# Predictions of a model fitted to DFT for known or invented materials

1. Ba5Pb3 (I4/mcm): ML-r²SCAN ħω_p 0.8 eV
2. amorphous Ge28As28Se44: an ML model of a learned potential ρ 4.4 g cm⁻³
3. Hf₃Pd₄Sb₄ (I-42m): ML-r²SCAN electron band mass 0.6 m₀
4. CdZnSe₂ (P-4m2), Pd(Cd) center: ML-HSE06 (remark: further charges may be stable) charge-state transition level (0/-1) referenced to the VBM 1.3 eV
5. Ta₀.₃₂Hf₀.₃₂La₀.₂Zr₀.₁₆O₂.₀₆ glass: ML-r²SCAN (remark: a learned potential made the glass) εs 21
6. Mg₃Rh₃In (Cmmm), (110) surface plane: ML-LDA surface energy per unit area 1.6 J/m2
7. In0.1875Ga0.8125As/In0.875Ga0.125As0.6875P0.3125 on GaAs(001): ML-HSE06+SOC (remark: this method failed a lab check) barrier height for holes going from In₀.₁₈₇₅Ga₀.₈₁₂₅As to In₀.₈₇₅Ga₀.₁₂₅As₀.₆₈₇₅P₀.₃₁₂₅ -0.1 eV
8. Pt₁₅In₄Si (P4/mmm): ML-r²SCAN G-modulus 69 GPa
9. Os2Si3 (Pbcn), P on Si's site: ML-r2SCAN with HSE06 band edges (remark: further charges may be stable) charge-state transition level (+1/0) referenced to the VBM 1.4 eV
10. Ca₃Pt/a-SiO₂ stack: ML-r²SCAN (remark: a learned potential made the glass) work of adhesion Wad for rigid separation 2.5 J/m2
11. silicon titanium aluminum oxynitride glass (Si₀.₄Ti₀.₃₆Al₀.₂₄O₁.₀₆₁N₀.₅₄₆): ML-HSE06 (remark: a learned potential made the glass) predicted electronic band gap taking tail states into account 3.0 eV
12. Sc₄AlSnN (Cmcm): ML-r²SCAN G-modulus 59 GPa
13. C4H6ClN3O4 (P21/c), O migration by the vacancy mechanism, charge: -2, path: the easiest: ML-HSE06 on a learned potential's paths activation energy for migration 0.9 eV
14. Tl₄HfO₄ (C2/m): ML-r2SCAN+rVV10 hole effective mass 1.2 m₀
15. crystalline MoZrN₂/a-HfO₂ stack, interfacial oxygen 2 nm⁻²: ML-r²SCAN (remark: a learned potential made the glass) work of adhesion Wad for rigid separation 4.2 J/m2
16. Sr₃CrO₆ (P2₁2₁2₁), Cr(Sr) center, Δμ at the growth limit of lowest defect ΔHf: ML-r2SCAN with HSE06 band edges (remark: further charges may be stable) formation energy with the Fermi level at midgap 1.0 eV
17. Mo(110) on Si3N4(10−10) (α-silicon nitride structure): ML-r2SCAN+rVV10 with HSE06 band edges n-type SBH 3.6 eV
18. CuScTiSe₄ (Imma): ML-r²SCAN (remark: without LO-TO splitting) maximum zone-center phonon frequency (no LO-TO splitting) 300 cm^-1
19. CaMgO₂ (P-42₁m): ML-r2SCAN+rVV10 G-modulus 62 GPa
20. Ga₄Ir₅ (I4/mmm), (301) surface plane: an ML model of the study of adsorption in HSE06+D4 (starting from r2SCAN+rVV10's structures) adsorption energy of hydrogen from HSE06 with the D4 dispersion correction -0.8 eV
21. InIr₂WAu₈Se (P-3m1): ML-r²SCAN G-modulus 28 GPa
22. Y₆OsO₁₂ (P-3m1): ML-r²SCAN formation energy from the elements -3.3 eV/atom
23. Au₂RuTe₃ (P6₃/mmc), (20-21) surface plane: ML-r2SCAN+rVV10 workfunction 4.8 eV
24. In₄Ga₂TeSe₂S₂O₄ (P-1): ML-r²SCAN hole effective mass 1.2 m₀
25. C₁₂H₁₂Cl₂SrI₂O₂ (P-1), Vac(C) center: ML-DD-RSH-CAM (remark: further charges may be stable) charge-state transition level (+1/0) referenced to the VBM 0.8 eV
26. PbZrO₃–KNb₀.₇₅Ta₀.₂₅O₃ heterointerface on BaTi₀.₂₅Ge₀.₇₅O₃(001): an ML model of a dielectric-dependent hybrid+SOC (remark: this method failed a lab check) barrier height for holes going from PbZrO₃ to KTa₀.₂₅Nb₀.₇₅O₃ 1.0 eV
27. InAs (110) with a Cd overlayer: ML-r²SCAN energy per unit interface area 0.5 J/m2
28. I41md TaAs(103) on Pnma MoO3(100): ML-r2SCAN+rVV10 with HSE06 band edges (remark: this method failed a lab check) n-type SBH 0.2 eV
29. HfNbN2 (P4/mmm): ML-r²SCAN average linear thermal expansivity at T = 300 K 7 10⁻⁶/K
30. PbTiO₃–Sr₀.₅Ba₀.₅ZrO₃ heterointerface on PbHfO₃(001): an ML model of a dielectric-dependent hybrid+SOC (remark: this method failed a lab check) barrier height for holes going from PbTiO₃ to Ba₀.₅Sr₀.₅ZrO₃ 1.5 eV
31. Mg₀.₀₆₂₅Cd₀.₉₃₇₅Se–Ga₀.₁₈₇₅Al₀.₈₁₂₅Sb heterointerface on GaSb(001): ML-HSE06+SOC (remark: this method failed a lab check) barrier height for holes going from Cd₀.₉₃₇₅Mg₀.₀₆₂₅Se to Al₀.₈₁₂₅Ga₀.₁₈₇₅Sb -1.3 eV
32. c-BN (001) with a Zr₅Si₃ overlayer: ML-r2SCAN with HSE06 band edges (remark: this method failed a lab check) n-type SBH 3.1 eV